At the ML-DFT-r2SCAN level, PdAu5 (Cmmm) shows an elastic constant (C11) of 185 GPa.